# Predictions of a model fitted to DFT for possibly hypothetical materials (not simulated directly)

ML-r2SCAN meta-GGA gives amorphous SiO2/HfO2 with an oxide layer of 75% Ac and 25% W (remark: a learned potential made the glass; this method failed a lab check; the HfO2 is largely crystalline) a V_t shift of -0.513 V. ML-r2SCAN meta-GGA gives amorphous SiO2/HfO2 with an oxide layer of 75% Zr and 25% Tc (remark: a learned potential made the glass; this method failed a lab check; the HfO2 is largely crystalline) a V_t shift of -0.213 V.